Estimates for ideal, clean interfaces

According to ML-r2SCAN+rVV10, antiperovskite Ti$_3$InN(100) deposited on hexagonal CdSe(10$\bar{1}$0) (remark: this method failed a lab check: work of separation) has a separation work of 1.64 J m-2.
According to ML-r2SCAN+rVV10, the TiB(101)–TiAl(101) interface (remark: this method has passed no lab check, and failed one on pairs that react) has an ideal work of separation (W$_{sep}$) of 3.71 J m-2.